# ML estimates

With ML-r2SCAN, we obtain for Rb$_7$NaGe$_4$O$_{12}$ (#155) an energy of formation of -1.90 eV per atom.
Calculations on Ba2CoHfO6 (Fm-3m) with ML-r2SCAN+U yield a predicted band gap of 1.27 eV.
With ML-r2SCAN, we obtain for TiRhAl (Pmmn) a plasma frequency of 2.89 eV.
With ML-HSE06, we obtain for Se on Bi's site in Bi2Te2Se (R-3m) (remark: further charges may be stable) a transition level above valence band (0/-1) of 0.44 eV.
Calculations on PuTeWO$_6$ (#102) with ML-r2SCAN+U and HSE06 yield a static permittivity of 22.8.
Calculations on Ca3LaAl7Zn2Au4 (Cmcm) with ML-r2SCAN yield a plasma frequency of 3.76 eV.
With ML-r2SCAN+rVV10, we obtain for a D8m W$_5$Si$_3$(101)/trigonal Hf$_2$N$_2$S(0001) stack, fit 2 (remark: this method failed a lab check) a work of separation of 2.33 J/m².
Calculations on the interface between Y$_5$Sn$_3$ and Si(111), with Ga segregation with ML-r2SCAN with HSE06 band edges (remark: this method failed a lab check) yield an electron barrier of 0.34 eV.
With ML-r2SCAN, we obtain for Nd$_4$Bi$_4$Te$_3$S$_3$F$_8$ (#28) (remark: without LO-TO splitting) a top optical phonon of 375 cm⁻¹.
Calculations on TeAg (#221) with ML-r2SCAN (remark: without LO-TO splitting) yield a top optical phonon of 109 cm⁻¹.
With ML-r2SCAN+rVV10 with HSE06 band edges, we obtain for zircon-type HfSiO$_4$(100) covered by tetragonal ZrH$_2$(101) (remark: this method failed a lab check) an electron barrier of 2.14 eV.
Calculations on neutral Vac$_\text{Ti}$ in LaTi$_3$Ru$_4$O$_{12}$ (#204) (Ti-rich) with ML-r2SCAN yield a defect formation energy of 6.37 eV.
With ML-r2SCAN, we obtain for Ag and Th on each other's sites in YAgThTe4 (P2/m) (charge: 0) an energy to exchange two nearby atoms of 1.59 eV.
With ML-HSE06, we obtain for a (010)-oriented surface of Al$_2$(B$_3$S$_7$)(SH) (#62) (from the bulk band edges) an ionization potential of 6.96 eV.
With ML-r2SCAN+rVV10 with HSE06 band edges, we obtain for C2221 BaNb2O6(021) on F-43m AlSb(100), fit 2 a valence offset (film less substrate) of -3.89 eV.
With ML-r2SCAN, we obtain for the (211) surface of NaCe4Rh6Ga6 (Im-3m) a work function of 3.24 eV.
Calculations on Pd$_8$Mg$_2$P(112) (#12) with ML-RPBE yield an adsorption energy of OH by RPBE of 0.02 eV.
With ML-r2SCAN and r2SCAN+rVV10, we obtain for PdFe$_2$S$_4$O$_{16}$ (#2) an electronic permittivity of 3.44.
With ML-r2SCAN+rVV10, we obtain for P63/mmc Dy(10-10) on I-42d AgGaS2(101) (remark: this method failed a lab check) a work of separation of 2.93 J/m².
Calculations on Dy$_5$Mo(BO$_3$)$_6$ (#147) (at 300 K) with ML-r2SCAN yield an isotopically pure lattice thermal conductivity of 3.5 W/(m K).
Calculations on Cd$_2$HgBe$_7$Se$_{10}$ (#115) (temperature: 300) with ML-r2SCAN+rVV10 yield a mean lattice thermal conductivity with one isotope of each element at 300 K by the Boltzmann equation in r2SCAN of 5.7 W/(m K).
With ML-r2SCAN, we obtain for KInS$_2$ (#140) an electronic permittivity by r2SCAN of 4.51.
With ML-r2SCAN+rVV10 with HSE06 band edges, we obtain for a rhombohedral CrGeTe$_3$(0001)/hexagonal WSe$_2$(0001) stack a valence offset (film less substrate) of -0.08 eV.
Calculations on MnCo/a-HfO$_2$ with ML-r2SCAN (remark: a learned potential made the glass) yield a unrelaxed work of separation of 2.42 J/m².
With ML-r2SCAN, we obtain for Ti$_2$Ir$_3$Zn (#14) a predicted band gap of 0.00 eV.
Calculations on an orthorhombic GeS(100)/tetragonal CuInS$_2$(101) stack with ML-r2SCAN+rVV10 with HSE06 band edges yield a valence offset (film less substrate) of 0.32 eV.
Calculations on glassy Ga$_8$Sb$_{62}$Se$_{30}$ with ML-r2SCAN (remark: a learned potential made the glass) yield a static dielectric constant of 36.8.
With an ML model of a dielectric-dependent hybrid + spin-orbit coupling, we obtain for Sr$_{0.5}$Ca$_{0.5}$TiO$_3$/BaSnO$_3$, pseudomorphic on SrTiO$_3$(001) (remark: this method failed a lab check) a hole barrier from the first layer into the second of 0.84 eV.
With ML-r2SCAN+rVV10, we obtain for P6/mmm AlB2(0001) on P63/mmc Mg(0001), fit 4 (remark: this method failed a lab check) a work of separation of 2.70 J/m².
Calculations on monolayer SnO on ZrN(100) with ML-r2SCAN+rVV10 yield a unrelaxed work of separation of 0.93 J/m².
With ML-r2SCAN, we obtain for Ca$_7$Ti$_4$In$_4$PbO$_{22}$ (#38) a bulk modulus of 147 GPa.
With ML-r2SCAN, we obtain for Y$_2$Ir$_3$Ga$_5$(211) (#72) a surface energy of 1.47 J/m².